Estimated by a model fitted to DFT

Within estimated HSE06, Y replacing a Ga atom beside an O_N substitution in wurtzite GaN is found to have a binding energy (positive if they attract) (O_N(+1) + Y_Ga(0) → O_N–Y_Ga(+1)) of 0.45 eV. Within ML-HSE06, Al on C's site next to B on Si's site in 4H-SiC is found to have a stabilization energy of the pair in Al_C(+2) + B_Si(0) → Al_C–B_Si(+2) of 2.45 eV.